Surrogate-model predictions

hexagonal Nb2GaC (0001) grown on rhombohedral Ti5Al2C3 (0001)
functional: surrogate r2SCAN+rVV10
work of separation: 5.21 J/m²

Fm-3m TiN(100) on Immm Sr2PdO3(101)
functional: surrogate r2SCAN+rVV10
remark: this method failed a lab check: work of separation
work of separation: 1.17 J/m²

Pd(001) on TiSi2(001) (C49 structure)
functional: surrogate r2SCAN+rVV10
remark: this method has passed no lab check, and failed one on pairs that react
work of separation: 4.7 J/m²

cubic Ag (100) grown on cubic Nb (100)
functional: surrogate r2SCAN+rVV10
work of separation: 2.73 J/m²

trigonal Ti2O (0001) grown on orthorhombic HfSi2 (010)
functional: surrogate r2SCAN+rVV10
work of separation: 5.09 J/m²

orthorhombic Y3Ge4 (001) grown on orthorhombic LaRhO3 (100)
functional: surrogate r2SCAN+rVV10
remark: this method failed a lab check: work of separation
work of separation: 3.23 J/m²

Fm-3m Pb(111) on Fm-3m TbTe(100)
functional: surrogate r2SCAN+rVV10
work of separation: 0.72 J/m²

Fm-3m Li2Se(111) on I41/a CaMoO4(001)
functional: surrogate r2SCAN+rVV10
work of separation: 0.61 J/m²

tetragonal CaWO4 (001) grown on rhombohedral RbSmO2 (10-14)
functional: surrogate r2SCAN+rVV10
work of separation: 0.76 J/m²

cubic PtAl (110) grown on tetragonal AlInAs2 (100) [zincblende (110)]
functional: surrogate r2SCAN+rVV10
remark: this method failed a lab check: work of separation
work of separation: 1.84 J/m²

orthorhombic GeAsSe (001) grown on cubic KBr (100)
functional: surrogate r2SCAN+rVV10
work of separation: 0.21 J/m²

hexagonal AuSn (10-11) grown on cubic RbI (110)
functional: surrogate r2SCAN+rVV10
remark: this method failed a lab check: work of separation
work of separation: 0.41 J/m²

cubic DyH2 (110) grown on tetragonal V8N (100)
functional: surrogate r2SCAN+rVV10
work of separation: 2.46 J/m²

tetragonal Pt2Si (100) grown on tetragonal CrO2 (100)
functional: surrogate r2SCAN+rVV10
work of separation: 1.39 J/m²

trigonal GeO2 (10-11) grown on tetragonal Ca4Bi2O (001)
functional: surrogate r2SCAN+rVV10
work of separation: 1.6 J/m²

tetragonal NdOBr (001) grown on cubic LiBr (100)
functional: surrogate r2SCAN+rVV10
work of separation: 0.35 J/m²

P6/mmm LaCu2(10-11) on Pm-3m ScPt3(100)
functional: surrogate r2SCAN+rVV10
work of separation: 3.56 J/m²

orthorhombic NiSb2 (010) grown on orthorhombic AlInN2 (100) [wurtzite (11-20)]
functional: surrogate r2SCAN+rVV10
remark: this method failed a lab check: work of separation
work of separation: 1.14 J/m²

CuAu (101) coating on Re-terminated ReB2 (0001)
functional: surrogate r2SCAN+rVV10
remark: this method has passed no lab check, and failed one on pairs that react
work of separation: 3.74 J/m²

cubic V (110) grown on cubic CsPbF3 (110)
functional: surrogate r2SCAN+rVV10
remark: this method failed a lab check: work of separation
work of separation: 1.21 J/m²

Ru (0001) coating on B-terminated YB2 (0001)
functional: surrogate r2SCAN+rVV10
remark: this method has passed no lab check, and failed one on pairs that react
work of separation: 5.95 J/m²

P4/nmm PaAs2(001) on Fm-3m VN(100)
functional: surrogate r2SCAN+rVV10
work of separation: 1.22 J/m²

Fm-3m Pt(100) on Pnma IrGe(001)
functional: surrogate r2SCAN+rVV10
work of separation: 3.78 J/m²

Be (0001) coating on LiYF4 (101)
functional: surrogate r2SCAN+rVV10
remark: this method failed a lab check: a work of adhesion's change between two substrates
work of separation: 0.49 J/m²

cubic Na (110) grown on cubic CsBr (100)
functional: surrogate r2SCAN+rVV10
remark: this method failed a lab check: work of separation
work of separation: 0.2 J/m²

Ir (111) coating on K-terminated KMgF3 (001)
functional: surrogate r2SCAN+rVV10
remark: this method failed a lab check: a work of adhesion's change between two substrates
work of separation: 0.41 J/m²

Pnma TiB(210) on Im-3m Cs(100)
functional: surrogate r2SCAN+rVV10
work of separation: 0.85 J/m²

trigonal Mg3Sb2 (01-11) grown on rhombohedral KNdTe2 (10-11)
functional: surrogate r2SCAN+rVV10
work of separation: 0.68 J/m²

orthorhombic Hf3AlN (021) grown on cubic ThRh3 (100)
functional: surrogate r2SCAN+rVV10
work of separation: 5.92 J/m²

NiAl (110) coating on RhSi (110)
functional: surrogate r2SCAN+rVV10
remark: this method has passed no lab check, and failed one on pairs that react
work of separation: 2.82 J/m²

cubic CoSi2 (111) grown on trigonal MgO2H2 (0001)
functional: surrogate r2SCAN+rVV10
remark: this method failed a lab check: work of separation
work of separation: 0.39 J/m²

TaN (10-10) (P-6m2) grown on cubic Mo (110)
functional: surrogate r2SCAN+rVV10
work of separation: 3.59 J/m²